Machine-learning estimates, not calculations

Formula	System	Functional	Remark	Double donor level (2+/+) above Ev [eV]
gallium monoarsenide	substitutional Se on the As site neighboring substitutional W on the Ga site	surrogate HSE06	shallow levels aren't counted	0.6